Machine-learning estimates, not calculations

We ran ML-hybrid DFT (HSE06) on the As-O pair (As_C–Oᵢ) in diamond (C) and found that its complex binding energy for (As_C-Oᵢ)′ formed from As_C• + Oᵢ′′ (isolated defects minus complex) is 2.92 eV.
We ran surrogate DFT (r2SCAN) on V_Si-mediated I_Si diffusion in 4H-SiC (q = +1) and found that its migration barrier is 5.55 eV.
When the Si-O pair (Si_W–Oᵢ) in 2H-WS₂ is calculated with ML-estimated hybrid DFT (HSE06), the complex binding energy for neutral defects (isolated defects minus complex) is 0.8 eV.
We ran ML-hybrid DFT (HSE06) on the B-Li pair (B_Mg–Liᵢ) in B1 MgO and found that its complex binding energy for Fermi level in the middle of the gap (isolated defects minus complex) is 0.31 eV.
We ran surrogate hybrid DFT (HSE06) on the N-Si pair (N_O–Si_Zr) in HfZrO₄ [Pc] (ordered mixed crystal) (remark: shallow levels aren't counted) and found that its E(7+/5+) - E_VBM is 0.87 eV.
When diffusion of interstitial Ga in tetragonal ZrO₂ (q = -1) is calculated with surrogate DFT (r2SCAN), the migration barrier is 1.16 eV.
We ran ML-hybrid DFT (HSE06) on the C-S pair (C_Si–S_Ge) in zinc blende SiGe (ordered mixed crystal) and found that its complex binding energy for (C_Si-S_Ge)• formed from C_Si× + S_Ge• (isolated defects minus complex) is 0.56 eV.
We ran ML-estimated hybrid DFT (HSE06) on the Na-S pair (Na_Hf–S_O) in baddeleyite-type HfO₂ and found that its complex binding energy for Fermi level in the middle of the gap (isolated defects minus complex) is 1.02 eV.
When the vacancy-Li pair (V_Cu–Liᵢ) in cuprite (Cu₂O) is calculated with ML-predicted hybrid DFT (HSE06), the complex binding energy for (V_Cu-Liᵢ)× formed from V_Cu′ + Liᵢ• (isolated defects minus complex) is 1.92 eV.
We ran surrogate hybrid DFT (HSE06) on the F-K pair (F_O–Kᵢ) in alpha-quartz SiO₂ [P3₂21] and found that its complex binding energy for (F_O-Kᵢ)× formed from F_O′ + Kᵢ• (isolated defects minus complex) is 1.78 eV.
When Al on Si's site next to Mg on Si's site in diamond cubic Si [Fd-3m] is calculated with estimated hybrid DFT (HSE06), the complex binding energy for (Al_Si-Mg_Si)′ formed from Al_Si′ + Mg_Si× (isolated defects minus complex) is 0.94 eV.
We ran ML-predicted hybrid DFT (HSE06) on the C-Ta pair (C_O–Ta_Ga) in monoclinic Ga₂O₃ and found that its complex binding energy for (C_O-Ta_Ga)× formed from C_O′ + Ta_Ga• (isolated defects minus complex) is 1.79 eV.
When the Mn-Si pair (Mn_Al–Si_Al) in 2H-AlN is calculated with surrogate hybrid DFT (HSE06) (remark: shallow levels aren't counted), the E(+/0) - E_VBM is 1.76 eV.
We ran ML-predicted hybrid DFT (HSE06) on the C-Ni pair (C_La–Ni_Al) in rhombohedral LaAlO₃ and found that its complex binding energy for (C_La-Ni_Al)× formed from C_La• + Ni_Al′ (isolated defects minus complex) is 0.78 eV.
When Mo migration by the vacancy mechanism in ZnTe [F-43m] (zinc-blende, on Zn's site, paired with a vacancy of Zn, charge -3) is calculated with ML-predicted DFT (r2SCAN), the migration barrier is 1.44 eV.
We ran estimated hybrid DFT (HSE06) on Na on Ge's site next to interstitial C in rutile GeO2 [P42/mnm] (remark: shallow levels aren't counted) and found that its E(−/2−) - E_VBM is 3.61 eV.
We ran estimated hybrid DFT (HSE06) on the S-K pair (S_F–Kᵢ) in fluorite CaF₂ and found that its complex binding energy for neutral defects (isolated defects minus complex) is 5.58 eV.
When the Cd-N pair (Cd_La–N_O) in hexagonal La₂O₃ is calculated with ML-hybrid DFT (HSE06), the complex binding energy for (Cd_La-N_O)•••••• formed from Cd_La• + N_O••••• (isolated defects minus complex) is 2.09 eV.
When the Ag-S pair (Ag_Ga–S_As) in cubic GaAs is calculated with ML-estimated hybrid DFT (HSE06) (remark: shallow levels aren't counted), the E(0/−) - E_VBM is 0.3 eV.
When Cu migration by the vacancy mechanism in ZnSe [F-43m] (zinc-blende, on Zn's site, paired with a vacancy of Zn, charge -2) is calculated with estimated DFT (r2SCAN), the migration barrier is 1.27 eV.
When Zr on Y's site next to interstitial Co in cubic Y2O3 [Ia-3] is calculated with ML-estimated hybrid DFT (HSE06) (remark: shallow levels aren't counted), the E(3+/2+) - E_VBM is 2.04 eV.
We ran ML-predicted hybrid DFT (HSE06) on the La-Se pair (La_Al–Se_O) in α-Al₂O₃ and found that its complex binding energy for (La_Al-Se_O)× formed from La_Al× + Se_O× (isolated defects minus complex) is 0.36 eV.
When the N-Sn pair (N_O–Sn_Zn) in wurtzite ZnO is calculated with ML-estimated hybrid DFT (HSE06), the complex binding energy for neutral defects (isolated defects minus complex) is 2.73 eV.
We ran surrogate hybrid DFT (HSE06) on the Be-In pair (Be_B–In_B) in hexagonal BN (remark: shallow levels aren't counted) and found that its E(0/−) - E_VBM is 1.75 eV.